Learned estimates of DFT results for possibly hypothetical materials.

ML-r²SCAN run on TaS2 contact on GaN(0001) finished: interface energy = 0.82 J/m²
ML-r²SCAN run on ScB12 contact on InAlP2(001) finished: interface energy = 1.29 J/m²